A fitted model's guesses for real and hypothetical materials (not simulated directly).

ML-r2SCAN+rVV10 predicts that rhombohedral Y8NiTe4Se3 (R-3m) has a plasma energy ħω_p of 2.07 eV. ML-r2SCAN with HSE06 band edges gives platinum silicide/c-BN(110) (remark: this method failed a lab check) a Φ_Bn of 2.72 eV.